{"compound": "Si₀.₇₁₈₇₅Ge₀.₁₈₇₅Sn₀.₀₉₃₇₅/SiGe (28.125% Ge), coherently strained to (001)-oriented GaAs", "method": "ML-HSE06+SOC", "remark": "this method failed a lab check", "electron barrier from Si₀.₇₁₈₇₅Ge₀.₁₈₇₅Sn₀.₀₉₃₇₅ into Si₀.₇₁₈₇₅Ge₀.₂₈₁₂₅ [eV]": -0.13}
{"compound": "AlGaAs (81.25% Al)/GaAsP (18.75% P), coherently strained to (110)-oriented InP", "method": "ML-HSE06+SOC", "remark": "this method failed a lab check", "electron barrier from Al₀.₈₁₂₅Ga₀.₁₈₇₅As into GaAs₀.₈₁₂₅P₀.₁₈₇₅ [eV]": -0.63}
{"compound": "GaAsSb (12.5% Sb)/In₀.₁₂₅Al₀.₈₇₅As₀.₃₇₅P₀.₆₂₅, coherently strained to (001)-oriented AlP", "method": "ML-HSE06+SOC", "remark": "this method failed a lab check", "electron barrier from GaAs₀.₈₇₅Sb₀.₁₂₅ into In₀.₁₂₅Al₀.₈₇₅As₀.₃₇₅P₀.₆₂₅ [eV]": -0.34}
{"compound": "In₀.₀₆₂₅Al₀.₀₆₂₅Ga₀.₈₇₅Sb/InGaAs (18.75% In), coherently strained to (110)-oriented GaAs", "method": "ML-HSE06+SOC", "remark": "this method failed a lab check", "electron barrier from In₀.₀₆₂₅Al₀.₀₆₂₅Ga₀.₈₇₅Sb into In₀.₁₈₇₅Ga₀.₈₁₂₅As [eV]": -0.02}
{"compound": "InAs/In₀.₃₁₂₅Al₀.₁₈₇₅Ga₀.₅As₀.₅Sb₀.₅, coherently strained to (001)-oriented GaSb", "method": "ML-HSE06+SOC", "remark": "this method failed a lab check", "electron barrier from InAs into In₀.₃₁₂₅Al₀.₁₈₇₅Ga₀.₅As₀.₅Sb₀.₅ [eV]": 0.59}
{"compound": "In₀.₆₈₇₅Ga₀.₃₁₂₅As₀.₄₃₇₅P₀.₅₆₂₅/InAsP (56.25% P), coherently strained to (001)-oriented InP", "method": "ML-HSE06+SOC", "remark": "this method failed a lab check", "electron barrier from In₀.₆₈₇₅Ga₀.₃₁₂₅As₀.₄₃₇₅P₀.₅₆₂₅ into InAs₀.₄₃₇₅P₀.₅₆₂₅ [eV]": -0.07}
{"compound": "In₀.₁₂₅Al₀.₃₇₅Ga₀.₅P/In₀.₅Al₀.₁₈₇₅Ga₀.₃₁₂₅P, coherently strained to (001)-oriented GaP", "method": "ML-HSE06+SOC", "remark": "this method failed a lab check", "electron barrier from In₀.₁₂₅Al₀.₃₇₅Ga₀.₅P into In₀.₅Al₀.₁₈₇₅Ga₀.₃₁₂₅P [eV]": 0.03}
{"compound": "In₀.₈₇₅Al₀.₁₂₅As₀.₀₆₂₅P₀.₉₃₇₅/ZnS₀.₂₅Se₀.₀₆₂₅Te₀.₆₈₇₅, coherently strained to (001)-oriented AlAs₀.₃₇₅Sb₀.₆₂₅", "method": "ML-HSE06+SOC", "remark": "this method failed a lab check", "electron barrier from In₀.₈₇₅Al₀.₁₂₅As₀.₀₆₂₅P₀.₉₃₇₅ into ZnS₀.₂₅Se₀.₀₆₂₅Te₀.₆₈₇₅ [eV]": 0.53}
{"compound": "Hg₀.₅₆₂₅Mg₀.₄₃₇₅S₀.₇₅Te₀.₂₅/In₀.₆₈₇₅Ga₀.₃₁₂₅As₀.₅P₀.₅, coherently strained to (001)-oriented GaAs", "method": "ML-HSE06+SOC", "remark": "this method failed a lab check", "electron barrier from Hg₀.₅₆₂₅Mg₀.₄₃₇₅S₀.₇₅Te₀.₂₅ into In₀.₆₈₇₅Ga₀.₃₁₂₅As₀.₅P₀.₅ [eV]": 0.38}
{"compound": "In₀.₁₂₅Al₀.₃₁₂₅Ga₀.₅₆₂₅As/GaAsP (62.5% P), coherently strained to (001)-oriented GaAs", "method": "ML-HSE06+SOC", "remark": "this method failed a lab check", "electron barrier from In₀.₁₂₅Al₀.₃₁₂₅Ga₀.₅₆₂₅As into GaAs₀.₃₇₅P₀.₆₂₅ [eV]": 0.06}
{"compound": "AlGaP (81.25% Al)/MgS, coherently strained to (110)-oriented GaAs", "method": "ML-HSE06+SOC", "remark": "this method failed a lab check", "electron barrier from Al₀.₈₁₂₅Ga₀.₁₈₇₅P into MgS [eV]": 0.45}
{"compound": "ZnCdTe (6.25% Zn)/MgSeTe (68.75% Te), coherently strained to (001)-oriented In₀.₅₅Ga₀.₄₅As", "method": "ML-HSE06+SOC", "remark": "this method failed a lab check", "electron barrier from Zn₀.₀₆₂₅Cd₀.₉₃₇₅Te into MgSe₀.₃₁₂₅Te₀.₆₈₇₅ [eV]": 0.62}